ML-r2SCAN with hybrid band edges predicts that the interface between a-Zn2La2O5 and AlGaAs2 (remark: a learned potential made the glass; this method failed a lab check) has a conduction band discontinuity (Zn2La2O5 relative to AlGaAs2) of 0.4 eV.